Predictions of a model fitted to DFT for real and hypothetical materials (not simulated directly)

crystal; theory; remark; electron Schottky barrier [eV]
interface between PtPb4 and AlGaN2(0001); ML-r2SCAN with HSE06 band edges; this method failed a lab check; 1.5
interface between WRh3 and c-BN(110); ML-r2SCAN with HSE06 band edges; this method failed a lab check; 3.1
interface between V3Ir and c-BN(001); ML-r2SCAN with HSE06 band edges; this method failed a lab check; 3.4
interface between AuGa and 6H-SiC(0001); ML-r2SCAN with HSE06 band edges; this method failed a lab check; 1.2
interface between Nb6C5 and 4H-SiC(0001); ML-r2SCAN with HSE06 band edges; this method failed a lab check; 0.5
interface between CaGe2 and diamond(110); ML-r2SCAN with HSE06 band edges; this method failed a lab check; 4.2
CaSi on H-terminated diamond(110); ML-r2SCAN with HSE06 band edges; this method failed a lab check; 3.7
interface between RhIn and BP(110); ML-r2SCAN with HSE06 band edges; this method failed a lab check; 1.4
PdCu3 on GaSb(001); ML-r2SCAN with HSE06 band edges; this method failed a lab check; 0.4
interface between CaAl2 and H-terminated diamond(001); ML-r2SCAN with HSE06 band edges; this method failed a lab check; 3.8
Sc5Pb3 on AlGaAs2(110); ML-r2SCAN with HSE06 band edges; this method failed a lab check; 0.7
interface between AuAl2 and Ge(111); ML-r2SCAN with HSE06 band edges; this method failed a lab check; 0.7
interface between Cr2AlC and 6H-SiC(0001); ML-r2SCAN with HSE06 band edges; this method failed a lab check; 0.9
interface between TaNi2 and SiGe(001); ML-r2SCAN with HSE06 band edges; this method failed a lab check; 0.7
interface between MoNi4 and SiGe(001); ML-r2SCAN with HSE06 band edges; this method failed a lab check; 0.7
interface between CoIn2 and In2AsP(001); ML-r2SCAN with HSE06 band edges; this method failed a lab check; 0.0